ML estimates for known or invented materials (not calculations)

ML-HSE06 hybrid DFT run on hexagonal Ca3CoS3O3(10-11) slab in P63/m, from the bulk band edges finished: electron affinity = 3.25 eV
ML-HSE06 hybrid DFT run on tetragonal ZnBaSbF(100) slab in P4/nmm, from the bulk band edges finished: electron affinity = 3.09 eV
ML-r2SCAN meta-GGA run on tetragonal CuIn2O4(100) slab in I4cm, from the bulk band edges finished: electron affinity = 4.91 eV
ML-HSE06 hybrid DFT run on monoclinic Ga4GeSe7(010) slab in Pc, from the bulk band edges finished: electron affinity = 3.65 eV
ML-HSE06 hybrid DFT run on rhombohedral Ti2In2O7(01-12) slab in R-3m, from the bulk band edges finished: electron affinity = 3.61 eV
ML-HSE06 hybrid DFT run on triclinic VBi3O7(1-31) slab in P-1, from the bulk band edges finished: electron affinity = 2.75 eV
ML-HSE06 hybrid DFT run on monoclinic W2KYO8(110) slab in C2/m, from the bulk band edges finished: electron affinity = 2.28 eV
ML-r2SCAN meta-GGA run on rhombohedral GaCdAsTe(11-20) slab in R3m, from the bulk band edges finished: electron affinity = 4.77 eV
ML-HSE06 hybrid DFT run on tetragonal ReNBr(001) slab in P4/nmm, from the bulk band edges finished: electron affinity = 4.52 eV
ML-r2SCAN meta-GGA run on monoclinic Cd2Ge3O8(110) slab in C2/m, from the bulk band edges finished: electron affinity = 4.91 eV
ML-r2SCAN+rVV10 run on tetragonal ordered Cd0.75Zn0.25Te(102) slab in I-42m, from the bulk band edges finished: electron affinity = 4.17 eV
ML-r2SCAN+U run on K2GeMo3O8 in P63mc, (10-10) surface, from the bulk band edges finished: electron affinity = 2.47 eV
ML-HSE06 hybrid DFT run on monoclinic PtCSeS2(100) slab in C2/m, from the bulk band edges finished: electron affinity = 4.45 eV
ML-HSE06 hybrid DFT run on monoclinic NbMnO4(001) slab in C2/m, from the bulk band edges finished: electron affinity = 4.53 eV
ML-r2SCAN meta-GGA run on monoclinic WZrCa2O6(100) slab in P21/c, from the bulk band edges finished: electron affinity = 2.17 eV
ML-HSE06 hybrid DFT run on SrGaBS4 in P21/m, (100) surface, from the bulk band edges finished: electron affinity = 2.35 eV
ML-HSE06 hybrid DFT run on RbAgO in I4/mmm, (110) surface, from the bulk band edges finished: electron affinity = 1.06 eV
ML-HSE06 hybrid DFT run on triclinic SnP2O3F8(001) slab in P-1, from the bulk band edges finished: electron affinity = 3.61 eV
ML-HSE06 hybrid DFT run on Li3NbO4 in C2/c, (010) surface, from the bulk band edges finished: electron affinity = 1.71 eV
ML-HSE06 hybrid DFT run on TaGaSnO6 in P-1, (100) surface, from the bulk band edges finished: electron affinity = 4.52 eV
ML-r2SCAN+rVV10 run on cubic ordered ZnTe0.875S0.125(331) slab in F-43m, from the bulk band edges finished: electron affinity = 3.91 eV
ML-r2SCAN meta-GGA run on Li2Mg(CS3)2 in R-3, (10-11) surface, from the bulk band edges finished: electron affinity = 3.73 eV
ML-HSE06 hybrid DFT run on monoclinic Re3Al5Sb2O23(12-1) slab in C2, from the bulk band edges finished: electron affinity = 5.09 eV
ML-HSE06 hybrid DFT run on triclinic ordered CaZn0.5Cd0.5HgAsP(-111) slab in P-1, from the bulk band edges finished: electron affinity = 3.38 eV
ML-r2SCAN+U run on Cu3Ga2AlO6 in P63/mcm, (10-11) surface, from the bulk band edges finished: electron affinity = 2.84 eV
ML-r2SCAN+rVV10 run on monoclinic In10MgSe10S6(110) slab in Cm, from the bulk band edges finished: electron affinity = 4.95 eV
ML-r2SCAN meta-GGA run on cubic SrSe(211) slab in Pm-3m, from the bulk band edges finished: electron affinity = 2.29 eV
ML-r2SCAN+U run on orthorhombic perovskite MnCaO3(100) slab, from the bulk band edges finished: electron affinity = 5.54 eV
ML-HSE06 hybrid DFT run on rhombohedral ordered ZnS0.25Se0.75(10-116) slab in R3m, from the bulk band edges finished: electron affinity = 3.81 eV
ML-r2SCAN+U run on monoclinic CrSbS4F(110) slab in C2/c, from the bulk band edges finished: electron affinity = 5.55 eV
ML-HSE06 hybrid DFT run on CaIn2As2 in P63/mmc, (11-24) surface, from the bulk band edges finished: electron affinity = 2.75 eV
ML-r2SCAN meta-GGA run on Ba3P3O10Br in P212121, (010) surface, from the bulk band edges finished: electron affinity = 0.62 eV